Surrogate-model predictions

surrogate HSE06 run on 4H-SiC (space group P63mc), F on Si's site next to P on Si's site (remark: shallow levels aren't counted) finished: -1/-2 charge-state transition energy above the VBM = 2.79 eV
surrogate HSE06 run on zinc-blende ZnSe, O on Se's site next to P on Zn's site finished: charge-conserving binding energy for O_Se(0) + P_Zn(+1) → O_Se–P_Zn(+1) = 0.51 eV
ML-predicted HSE06 run on α-quartz SiO2, complex of a Ga_Si substitution and a Sr atom occupying a Si site (remark: shallow levels aren't counted) finished: energy of the -1/-2 transition above the valence band top = 3.62 eV
ML-HSE06 run on θ-Al2O3, As_O-Zn_Al pair (remark: shallow levels aren't counted) finished: transition level above valence band (-1/-2) = 4.05 eV
surrogate HSE06 run on h-BN (space group P63/mmc), Cu interstitial as a nearest neighbour of C substituting for N finished: binding energy with the Fermi level at the conduction band's bottom = -0.03 eV
surrogate HSE06 run on monoclinic HfO2, V_O-Be_i pair finished: defect-pair binding energy for v_O(-1) + Be_i(0) → v_O–Be_i(-1) = 1.33 eV
surrogate HSE06 run on beta-Ga2O3 (space group C2/m), vanadium interstitial complexed with substitutional Si on the Ga site (remark: shallow levels aren't counted) finished: transition level above valence band (+3/+2) = 2.85 eV
ML-estimated HSE06 run on β-Si3N4, C at a site normally held by Si immediately neighbouring a single Mg atom replacing Si finished: binding energy when E_F lies at the conduction band's bottom = -1.77 eV
ML-predicted HSE06 run on InGaZnO4 (space group P2/m), nearest-neighbor pair of tin at a gallium site and arsenic at an indium site, an ordered alloy finished: binding energy in the neutral charge state = 0.12 eV
ML-estimated HSE06 run on HfZrO4 (space group Pc), complex of a single K interstitial and C substituting for O at nearest-neighbour separation, an ordered alloy finished: binding energy for E_F pinned at the conduction band's bottom = 0.17 eV
surrogate HSE06 run on diamond-cubic Ge (space group Fd-3m), 1NN complex of one Cr atom in place of a host Ge atom with Zn at a site normally held by Ge (remark: shallow levels aren't counted) finished: position of the 0/-1 level above the VBM = 0.05 eV
ML-HSE06 run on α-GaN, In on the Ga site next to an extra, interstitial Fe atom (remark: shallow levels aren't counted) finished: +2/+1 charge-state transition energy above the VBM = 0.88 eV
ML-estimated r2SCAN run on CoSi2 (space group Fm-3m), Ni_Si–V_Si complex, fluorite-type finished: activation energy for migration = 1.73 eV
ML-estimated HSE06 run on bixbyite In2O3 (space group Ia-3), Al atom occupying an In site paired with P substituting for O (remark: shallow levels aren't counted) finished: energy of the +1/-1 transition above the valence band top = 2.36 eV
surrogate r2SCAN run on ZrO2 (space group P42/nmc), vacancy-mediated Fe diffusion, tetragonal, on Zr's site, paired with a vacancy of Zr, charge -3 finished: energy barrier for diffusion (excluding formation) = 3.01 eV
ML-estimated HSE06 run on diamond cubic Si (space group Fd-3m), Se_Si substitutional defect adjacent to a single Ag atom replacing Si (remark: shallow levels aren't counted) finished: location of ε(0/-1) above the valence band edge = 0.96 eV